Surrogate-model predictions

At the ML-r2SCAN+rVV10 level, P213 PtAl(100) on P-1 Ca2V2O7(100) (remark: this method failed a lab check: work of separation) shows a W_sep of 1.32 J m-2.

At the ML-r2SCAN+rVV10 level, the TiN(001)/monoclinic tungsten trioxide-type WO3(001) interface (remark: this method failed a lab check: a work of adhesion's change between two substrates) shows a W_sep of 1.29 J m-2.

At the ML-r2SCAN+rVV10 level, I41/a CaWO4(101) on Pnma YCuS2(100) shows a W_sep of 0.68 J m-2.

At the ML-r2SCAN+rVV10 level, Cmcm YSi(010) on Fm-3m NiSi2(111) shows a W_sep of 2.06 J m-2.

According to ML-r2SCAN+rVV10, P63/mmc Zn(0001) on Fm-3m ScSe(100) has a W_sep of 1.01 J m-2.

At the ML-r2SCAN+rVV10 level, P6222 NbGe2(0001) on P4/mmm NbRu(110) shows a W_sep of 4.26 J m-2.

According to ML-r2SCAN+rVV10, Pnma Pt3Ge2(001) on Pmn21 Cu2CdSiS4(010) (remark: this method failed a lab check: work of separation) has a W_sep of 0.59 J m-2.

According to ML-r2SCAN+rVV10, ScAlN2(110) [wurtzite (10-10)] covered by Ca3BiN(110) has a W_sep of 1.56 J m-2.

According to ML-r2SCAN+rVV10, R-3m CuGaO2(01-12) on P4/nmm NdOBr(001) has a W_sep of 0.38 J m-2.

At the ML-r2SCAN+rVV10 level, BaZnO2(0001) covered by Os(0001) (remark: this method failed a lab check: work of separation) shows a W_sep of 1.18 J m-2.

At the ML-r2SCAN+rVV10 level, cubic ZrO2(111) covered by KNdS2(0001) shows a W_sep of 0.24 J m-2.

At the ML-r2SCAN+rVV10 level, P4/mmm MnIr(112) on Ibam Ti6Ge5(010) shows a W_sep of 4.21 J m-2.

According to ML-r2SCAN+rVV10, Sr3Sn2O7(100) covered by Rh2S3(001) has a W_sep of 0.8 J m-2.

At the ML-r2SCAN+rVV10 level, Ba2ZrS4(001) covered by K2PtCl4(001) shows a W_sep of 0.25 J m-2.

At the ML-r2SCAN+rVV10 level, P63/mmc Sr(0001) on P4/nmm BiOF(001) (remark: this method failed a lab check: work of separation) shows a W_sep of 0.95 J m-2.

According to ML-r2SCAN+rVV10, Au(100) covered by TiIr3(100) has a W_sep of 4.14 J m-2.

At the ML-r2SCAN+rVV10 level, Si(110) covered by TiSi2(010) [Cmcm] (remark: this method failed a lab check: work of separation) shows a W_sep of 2.73 J m-2.

At the ML-r2SCAN+rVV10 level, CdCl2(0001) covered by TaP(101) (remark: this method failed a lab check: work of separation) shows a W_sep of 0.28 J m-2.

According to ML-r2SCAN+rVV10, NaErS2(10-14) covered by ScB2(11-20) (remark: this method failed a lab check: work of separation) has a W_sep of 1.17 J m-2.

According to ML-r2SCAN+rVV10, IrAs3(110) covered by Cu2O(110) has a W_sep of 1.72 J m-2.

At the ML-r2SCAN+rVV10 level, BaSnF6(01-12) covered by CaMgC2O6(10-14) shows a W_sep of 0.84 J m-2.

At the ML-r2SCAN+rVV10 level, WB(001) covered by Pt2Ge(10-11) shows a W_sep of 3.11 J m-2.

At the ML-r2SCAN+rVV10 level, AlSb(110) covered by ScVO4(100) shows a W_sep of 0.99 J m-2.

According to ML-r2SCAN+rVV10, Ti2O3(0001) covered by YZn(111) has a W_sep of 2.99 J m-2.